# Predictions of a model fitted to DFT for known or invented materials (not first-principles results)

| crystal | method | remark | work of separation (WoS) [J m⁻²] |
|---|---|---|---|
| PbSb2O6(10-11)/GeSe(001) interface | ML-r2SCAN+rVV10 | this method failed a lab check | 0.6 |
| Lu2O3(110)/Ta5Si3(110) interface | ML-r2SCAN+rVV10 | this method failed a lab check | 2.5 |
| R-3m Cs2O(0001) on F-43m InP(110) | ML-r2SCAN+rVV10 | this method failed a lab check | 0.3 |
| tetragonal BaTiO3(100)/RbHoO2(0001) interface, coincidence cell 2 | ML-r2SCAN+rVV10 | this method failed a lab check | 0.4 |
| LaPt2(111)/Ta2O5(100) interface | ML-r2SCAN+rVV10 | this method failed a lab check | 2.1 |
| CaSO4(100)/Ag2O3(110) interface | ML-r2SCAN+rVV10 | this method failed a lab check | 0.8 |
| YCu5(10-10)/cubic ZrO2(110) interface | ML-r2SCAN+rVV10 | this method failed a lab check | 2.0 |
| Na2Te(111)/CdF2(111) interface | ML-r2SCAN+rVV10 | this method failed a lab check | 0.5 |
| CaF2(110)/fcc Ga(100) interface | ML-r2SCAN+rVV10 | this method failed a lab check | 0.4 |
| P-3m1 ZrTe2(0001) on Fm-3m CaS(100) | ML-r2SCAN+rVV10 | this method failed a lab check | 0.3 |
| CuSe2(101)/MgPdF6(01-12) interface | ML-r2SCAN+rVV10 | this method failed a lab check | 0.5 |
| Cu3Sn(021)/B(01-12) interface | ML-r2SCAN+rVV10 | this method failed a lab check | 2.6 |